Estimates for ideal, clean interfaces

Pm-3m LaZn(110) on I4/mmm Cs2HgO2(001); ML-predicted r2SCAN+rVV10 (remark: this method failed a lab check: work of separation); work of separation: 1.23 J/m²
CuZn (110)/zinc blende-structured SiC (110); ML-predicted r2SCAN+rVV10 (remark: this method failed its lab check); work of separation: 2.49 J/m²
Ce (111)/Ti-terminated Ti3SiC2 (0001); ML-predicted r2SCAN+rVV10 (remark: this method has passed no lab check, and failed one on pairs that react); work of separation: 2.9 J/m²
Fe (110)/KCl (001); ML-predicted r2SCAN+rVV10 (remark: this method failed a lab check: a work of adhesion's change between two substrates); work of separation: 0.44 J/m²